{"compound": "Ga3LaCaS7", "space_group": "P21, no. 4", "system": "Tb-on-Ca substitution (TbCa), in the growth that favours it most", "method": "ML-r²SCAN with HSE06 band edges", "remark": "further charges may be stable", "formation energy with the Fermi level at midgap [eV]": 0.2}
{"compound": "Ra2AgIO6", "space_group": "Fm-3m", "system": "O migration by the vacancy mechanism, charge: -2, path: the easiest", "method": "ML-HSE06 on a learned potential's paths", "migration barrier [eV]": 0.8}
{"compound": "amorphous Ta0.59Zr0.36Nb0.05Ox", "method": "ML-r²SCAN with HSE06's shift", "remark": "a learned potential made the glass; this method failed a lab check", "estimated Tauc optical gap [eV]": 4.6}
{"compound": "Y3CuGeSe7", "space_group": "P63", "system": "Ni on Cu's site, in the growth that favours it most", "method": "ML-r²SCAN with HSE06 band edges", "remark": "further charges may be stable", "formation energy with the Fermi level at midgap [eV]": 0.7}
{"compound": "PbNd2Mn2O7", "space_group": "#139", "system": "Pb–Nd exchange defect, charge: 0", "method": "ML-r²SCAN+U", "formation energy of a pair of neighbouring anti-site defects [eV]": 0.5}
{"compound": "amorphous Ga–Sb–Te–Se (9 at.% Ga, 17 at.% Sb, 28 at.% Te and 46 at.% Se)", "method": "ML-r²SCAN+D3", "remark": "a learned potential made the glass", "formation energy [eV atom⁻¹]": -0.1}
{"compound": "Co2Si on Si(001), with segregated C", "method": "ML-DFT (r2SCAN)", "interface energy [J/m²]": 1.0}
{"compound": "Hg4Cu7As", "space_group": "Pnnm, no. 58", "method": "ML-DFT (r2SCAN)", "estimated band gap Eg [eV]": 0.0}